Estimates, from a fitted model

Columns: ML-estimated Debye temperature Θ_D [K]; ML-estimated formation enthalpy [eV/atom]
Rb2GaP2 190 -0.57
Pd5Pt2 270 -0.02
Nb2MgC 480 -0.44
KNdSiS4 240 -1.7
Al2.97Mo0.03Zr 570 -0.52
CeMn3Sn2P12Ru4 460 -0.61
V5Se8 280 -0.9
Sb2Ni3O2 260 -0.75